Estimates, from a fitted model

Columns: ML-estimated average volume per atom [Å³]; ML-estimated enthalpy of formation [eV/atom]
BiGdO3: 15.58, -2.51
BiC3As1.5O1.5 (#14): 19.67, -0.04
CeB0.8C0.2N2: 12.84, -1.51
CrSbH6O4N2F5: 10.49, -1.43
YbGe0.92Pd0.08BiO5 (#61): 13.82, -2.36
La2P3H7AsO13: 11.72, -2.14
Ba6Sc4Bi14S33: 25.5, -1.08
K2InSi2O6F: 14.24, -2.77
Na3ZrF7: 13.28, -3.52
Re0.03Te0.97SO5: 13.95, -1.27
Ti0.25Si0.75O2: 13.32, -3.12
Cu2H6As5O2: 14.29, -0.23
Sm2FeTe2Se2O14: 14.10, -1.88
Sc4Cu3MoO12: 11.12, -2.61
Na5Y4Si4O16F: 12.57, -3.29
Re3S7I7: 29.4, -0.25
Ca3GaAs3: 24.7, -1.10
SrCeSb2: 32.5, -1.22
PrS16O44: 15.04, -1.37
Al2MnO8RuTe: 13.21, -2.20
Co1.2Al1.8Ni: 11.93, -0.52
Li2Zn3As4O14: 11.67, -1.74
CsGdHgS3: 28.1, -1.49
VCrH6C2NO5: 9.77, -1.09